Estimates, from a fitted model

Columns: ML-estimated second-order elastic constant C12 [GPa]; ML-estimated Young's modulus [GPa]
Ga0.9Al0.1Sb 40.0 80
MnCo 138 230
PbMg0.5Nb0.5O3 84 149
Zn0.72S0.08Co6.32W0.88 [Pm-3m] 167 240
Cs3Na3LaI9 7.4 14.4
GaCu2Ru 154 176
Ga3Sr5F19 40.6 77
Pr4Lu3Hf4P3O26 86 170
Sb0.27Nb0.73Ge0.93 88 215
Fe0.11Ni0.89 144 224
Rb0.85Cs0.15Br 5.6 16.9
NaAlSiMo3C3 112 238
HfPb3S2Br6Cl12 9.0 17.0
NI3 7.1 13.7
MnGaSi2 85 199
Mo3Sb5.61Te1.39 73 150
CsBaF3 23.2 42.0
Fe0.88Ni0.12 130 180
Ce2Ga9RuGe2 [P4/nmm] 52 113
Mn5Al3 57 193
MoWV 180 265
Ba2SrTeO6 67 127
CsNaCl2 [Fm-3m] 10.3 24.2
F2 3.57 8.9